compound, method, remark, electron Schottky barrier [eV]
413 MAX phase AlTi4N3(0001) deposited on monoclinic Y2MoO6(110), ML-r2SCAN+rVV10 with HSE06 band edges, this method failed a lab check, 0.34